Machine-learning estimates, not calculations

3C-silicon carbide [F-43m], B replacing C neighboring Sc replacing C by ML-estimated HSE (remark: shallow levels aren't counted) → transition level above valence band (0/-1) 1.7 eV
alpha-aluminum oxide [R-3c], interstitial H neighboring interstitial Ni by ML-estimated HSE (remark: shallow levels aren't counted) → transition level above valence band (+2/+1) 3.4 eV
monoclinic HfO2 [P21/c], Si on Hf's site next to interstitial Fe by ML-predicted HSE (remark: shallow levels aren't counted) → transition level above valence band (+3/+2) 1.85 eV
wurtzite GaN [P63mc], Si on Ga's site next to Ti on Ga's site by estimated HSE → binding energy (positive if they attract) (Fermi level at the valence band's top) -0.43 eV
diamond cubic Si [Fd-3m], Ni on Si's site next to Zn on Si's site by surrogate HSE (remark: shallow levels aren't counted) → transition level above valence band (+1/0) 0 eV
zirconium dioxide (ZrO2) [P4_2/nmc], interstitial Ni (Ni_i) diffusion, tetragonal, net charge 0 by ML-predicted r²SCAN → migration barrier 1.37 eV